Estimates for ideal, clean interfaces

[surrogate r²SCAN+rVV10] P-421c Pd4Se(001) on Fm-3m Co(100): work of separation = 3.38 J/m²